ML-r²SCAN predicts that Ba$_3$La$_2$Cu$_{11}$PPd$_8$ (P$\bar{1}$) has a ⟨ε$_2$^inter⟩ (800–2500 nm) of 33.6.